A fitted model's guesses for real and hypothetical materials (not first-principles results).

| crystal | symmetry | system | theory | result |
|---|---|---|---|---|
| ordered Mg0.5Cd0.5S(01-18) surface | R-3m | - | ML-r2SCAN+rVV10 | valence band maximum below the vacuum level 5.6 eV |
| FeSc2NpO8 | Cmmm | (010) surface, from the bulk band edges | ML-DFT-HSE06 | valence band maximum below the vacuum level 7.9 eV |
| CdZnAs4 | P21/c | at 300 K | ML-DFT-r2SCAN | isotopically pure lattice thermal conductivity 5 W/m·K |
| TlNbV2O8 | Pnma | - | ML-DFT-r2SCAN | enthalpy of formation -2.5 eV atom⁻¹ |